Predictions of a model fitted to DFT for materials that may not exist:

ML-DFT (r2SCAN) run on Mo2 Nb3 W2 Zr3 (P21/m), (31-1) facet finished: work function φ = 4.31 eV
ML-DFT (r2SCAN) run on Sn2 Ti1 (I4/mcm), one titanium and one tin atom with their lattice sites swapped, charge: 0 finished: ΔE for site exchange of a nearby atom pair = 2.46 eV
ML-r²SCAN+rVV10 run on non-crystalline lanthanum aluminum silicon oxide (La0.41Al0.33Si0.26O1.63) (remark: a learned potential made the glass) finished: formation energy = -3.43 eV per atom
ML-r²SCAN+rVV10 run on Zr(0001) coating on Mo-ended MoC(0001) (tungsten carbide structure) (remark: this method failed a lab check) finished: work of separation W_sep = 4.39 J m-2
ML-r²SCAN+rVV10 run on C10H12MnN2O8S2 (P21/c) finished: mh* = 16.1 m_0
ML-DFT (r2SCAN) run on Hf dissolved in Ni at 800 K finished: GB segregation free energy = -0.88 eV
ML-DFT (r2SCAN) run on Cu2 S3 Si1 Te1 Zn1 (Cm) (remark: without LO-TO splitting) finished: ω_max(Γ) = 476 1/cm
ML-r²SCAN+rVV10 run on InHC (Pnma) finished: incompressibility = 39.2 GPa
ML-DFT (r2SCAN) run on Ca2 Se4 Ti1 (P1) finished: formation energy = -1.77 eV per atom
ML-r²SCAN+rVV10 run on tetragonal CuGaSe2(110)/Fe2P-type Pd2Si(10-10) stack (remark: this method failed a lab check) finished: work of separation W_sep = 1.38 J m-2
ML-DFT (r2SCAN) run on Al1 Au4 Pt5 (P4/mmm) finished: modulus of rigidity = 42.4 GPa
ML-hybrid DFT (HSE06) run on Lu1 Na3 O3 (P-1) finished: predicted VBM–CBM gap = 3.73 eV
ML-r²SCAN+rVV10 run on LiMnCl3 (C2/m), (10-2) surface finished: VBM depth below vacuum = 6.70 eV
ML-DFT (r2SCAN) run on ZrSi2-type HfGe2 finished: orientation-averaged linear expansion coefficient α(300 K) = 10.4 ppm/K
ML-DFT (r2SCAN) run on Ru1 Sb3 Ti1 (I4/mcm) finished: predicted VBM–CBM gap = 0.00 eV
ML-DFT (r2SCAN) run on YMgPt4Si2 (Amm2) finished: plasma frequency = 4.00 eV
ML-DFT (r2SCAN) run on V dissolved in Ta at 600 K finished: GB segregation free energy = -0.36 eV
ML-DFT (r2SCAN) run on La1 O6 Sc3 (Ia-3), for T = 300 K finished: κL (isotopically pure) = 4.0 W m-1 K-1
ML-r²SCAN+rVV10 run on monolayer ZrNCl/Rh(111) interface finished: unrelaxed work of separation W_sep = 0.45 J m-2
ML-DFT (r2SCAN) run on Ag1 Mn3 (P4/mmm), (211) facet finished: work function φ = 3.99 eV
ML-r²SCAN+rVV10 run on D03 LaMg3(100)/tetragonal Mo2B(001) stack (remark: this method failed a lab check) finished: work of separation W_sep = 3.01 J m-2
ML-DFT (r2SCAN) run on Cu6 V6 Y1 (Immm) finished: predicted VBM–CBM gap = 0.00 eV
ML-r²SCAN with hybrid band edges run on amorphous Dy2Zn2O5 on GaN (remark: a learned potential made the glass; this method failed a lab check; 4f levels left out) finished: conduction band offset (Dy2Zn2O5 relative to GaN) = 0.34 eV
ML-r²SCAN+rVV10 run on non-crystalline hafnium lithium aluminum yttrium oxide (Hf0.39Li0.22Al0.21Y0.18O1.475) (remark: a learned potential made the glass) finished: modulus of elasticity = 125 GPa
ML-DFT (r2SCAN) run on Ge1 N4 Si1 Zr8 (R3m) finished: intrinsic resistivity at 300 K = 103 micro-ohm cm
ML-r²SCAN+U run on As3 Co4 La4 O24 Sb1 (Imm2) finished: formation energy = -2.01 eV per atom
ML-r²SCAN+rVV10 run on amorphous Sb49Li32B19 oxide (remark: a learned potential made the glass) finished: modulus of elasticity = 73 GPa
ML-DFT (r2SCAN) run on non-crystalline Si30.9La7.2O40.2N21.6 (remark: a learned potential made the glass) finished: formation energy = -2.35 eV per atom
ML-DFT (r2SCAN) run on interface between TiAl2 and ZnS(110) finished: specific interface energy γi = 0.67 J m-2
ML-hybrid DFT (HSE06) run on In1 Na1 O2 (R-3m), (11-20) facet, from the bulk band edges finished: VBM depth below vacuum = 6.24 eV
ML-DFT (r2SCAN) run on Br1 O1 Sc1 (R-3m) finished: total (electronic + ionic) dielectric constant = 9.8
ML-r²SCAN+rVV10 run on monolayer α-In2Se3 (octahedral In down)/Sb(0001) interface finished: unrelaxed work of separation W_sep = 0.29 J m-2